## V2WMn3 [P4/mmm]
ML-r2SCAN meta-GGA results
stiffness coefficient c13: 66 GPa

## H7Pd3Pt [P63/mmc, No. 194]
ML-r2SCAN meta-GGA results
stiffness coefficient c13: 104 GPa